# Machine-learning estimates for possibly hypothetical materials

With ML-HSE06, we obtain for amorphous As58Ta37Ti5 oxide (remark: a learned potential made the glass) a predicted bandgap energy with band tails included of 4.47 eV.

Calculations on CaIn2Se4 [R-3m] with ML-r²SCAN+rVV10 (remark: without LO-TO splitting) yield an ω_max(Γ) of 278 1/cm.